Surrogate-model predictions

formula, theory, remark, interfacial work of separation [J/m²]
NbGa3 (112)/Cu2SiS3 (010) stack, ML-r2SCAN+rVV10, this method failed a lab check: work of separation, 1.33
Pt6Si5 (001)/LaCu2 (10-11) stack, ML-r2SCAN+rVV10, -, 2.78
P41212 Ti5Si4(001) on R-3m Bi(01-12), ML-r2SCAN+rVV10, -, 1.95
TaB2 (10-11)/BiAlO3 (11-20) stack, ML-r2SCAN+rVV10, this method failed a lab check: work of separation, 1.93
TaS2 (0001)/WSe2 (0001) stack, ML-r2SCAN+rVV10, this method failed a lab check: work of separation, 0.43
Si (100)/Ca4Al6O13 (100) stack, ML-r2SCAN+rVV10, -, 1.11
C2/m CuAl(11-2) on P63/mmc Nb4AlC3(0001), ML-r2SCAN+rVV10, -, 3.81
V3B2 (110)/TaS2 (0001) stack, ML-r2SCAN+rVV10, -, 3.19
PdGa (110)/Cr3C2 (100) stack, ML-r2SCAN+rVV10, -, 3.29
Pm-3m TmAu(111) on F-43m BeS(110), ML-r2SCAN+rVV10, this method failed a lab check: work of separation, 1.16
Sc4C3 (110)/tetragonal BaTiO3 (110) stack, ML-r2SCAN+rVV10, -, 2.15
Cu (111)/Y2SiO5 (001) stack, ML-r2SCAN+rVV10, this method failed a lab check: a work of adhesion's change between two substrates, 0.9